Rough figures, taken from calculations and perturbed at random.

In the case of the AlGaAs (37.5% Al)/In0.0625Ga0.9375As0.875P0.125 heterojunction on AlAs(001), the conduction-band edge of In0.0625Ga0.9375As0.875P0.125 above that of Al0.375Ga0.625As from approximate HSE06 + SOC is -0.13 eV.
Turning to substitutional Sb on Ge site 3 of plane 1, with 2 Ge and 2 Si nearest neighbors, in sample 7 of an amorphous Ti0.50(Si,Ge)0.50 contact to Si0.5Ge0.5, the approximate r2SCAN (VASP, relaxed) E_seg relative to the bulk amounts to about -1.4 eV.
Approximate HSE | the nitrogen–vacancy complex (N_O–V_O) in magnesium oxide (MgO) | metastable transition level ε(3+/4+) measured down from the CBM | 6.39 eV
In the case of the vacancy–fluorine complex (V_Ga–F_i) in gallium nitride (GaN) (remark: v_Ga–F_i(-4) may not be converged; v_Ga–F_i can rearrange into a lower defect), the metastable transition level ε(4-/3-) measured down from the CBM from approximate HSE is about -0.14 eV.
Within the approximate r²SCAN approximation, the work of separation W_sep without relaxation for a film of Tl3Ni on a-Al2O3 (remark: a learned potential made the glass) takes the value 0.32 J/m2.
[approximate r²SCAN] The highest saddle-point energy for solute jumps for migration of the N_C–V_C pair in rock salt titanium carbide (No. 225) is 4.5 eV.
The approximate HSE06 (Ansatz, unrelaxed) data give the ΦBn shift for C for Si in the film (site 11, with 7 Ti and 2 Si as neighbours) at a contact of amorphous Ti0.50Si0.50 on Si, sample 7 as 0.03 eV.
Modelling HfGa3 on ZnO(10-10) (remark: this method failed its lab check) with approximate r2SCAN with HSE06 band edges, one finds that the n-SBH is -0.55 eV.
The approximate HSE value of the Eb for neutral pair from neutral constituents (positive means attraction) for the aluminum–fluorine complex (Al_Ga–F_i) in IGZO (InGaZnO4) (No. 10, atomically ordered alloy) (remark: Al_Ga–F_i can rearrange into a lower defect; F_i can rearrange into a lower defect) is about 1.07 eV.
Going by approximate r²SCAN, the monovacancy formation energy for Pd migration by the vacancy mechanism in Ag (Fm-3m, fcc, on Ag's site, paired with a vacancy of Ag) should be about 0.37 eV.
Our approximate PBE0 estimate of the transition level ε(4-/3-) measured from the VBM for a beryllium divacancy (V_Be–V_Be) in wurtzite beryllium oxide (No. 186) (remark: v_Be–v_Be(-3) may not be converged; v_Be–v_Be(-4) may not be converged; v_Be–v_Be can rearrange into a lower defect) is about 4.33 eV.
Property: metastable transition level ε(2-/1-) measured down from the CBM; system: Mg on Hf's site next to Sr on Hf's site in monoclinic HfO2 (P21/c) (remark: the host may rearrange around Mg_Hf–Sr_Hf(-2)); approximate HSE value: 4.62 eV.
The table lists the approximate r²SCAN 3D migration barrier for Co migration by the interstitial mechanism in C (Fd-3m, diamond-cubic, charge +1, unpaired electrons: 2) as 0.16 eV.
Modelling the carbon–lithium complex (C_O–Li_i) in beta-gallium oxide with approximate r²SCAN, one finds that the Eb for C_O²⁻ + Li_i¹⁺ -> (C_O–Li_i)¹⁻ (positive means attraction) is about 1.08 eV.
In approximate r2SCAN+rVV10 with HSE06 band edges, the conduction-band edge of Sb2Se3 above that of Ca3Ti2O7 associated with orthorhombic Sb2Se3(100)/Ruddlesden-Popper Ca3Ti2O7(100) is about -2.39 eV.
Turning to the fluorine–silicon complex (F_N–Si_Ga) in gallium nitride (GaN), the approximate HSE transition level ε(1+/3+) measured from the VBM amounts to about 2.0 eV.
[approximate HSE] The Eb for neutral pair from neutral constituents (positive means attraction) for the carbon–titanium complex (C_O–Ti_In) in c-indium oxide is about 0.38 eV.
When Ca_i diffusion in zircon-type ZrSiO4 (No. 141, q=+2) is treated with approximate r²SCAN, the migration barrier ΔEm in all three dimensions (upper limit) is 1.69 eV.
